Within ML-r2SCAN meta-GGA, CaZn2Ga5 (space group Immm) is found to have a shear modulus of 24 GPa.

Within ML-r2SCAN meta-GGA, Ca2Sn3 (space group P21/m) is found to have a shear modulus of 21 GPa.

Within ML-r2SCAN meta-GGA, cubic intermetallic Cu25Al4 (space group No. 217) is found to have a shear modulus of 50 GPa.

hexagonal intermetallic Ta6Al13Ga9Co6 (space group No. 194) was studied in ML-r2SCAN meta-GGA, where its shear modulus equals 95 GPa.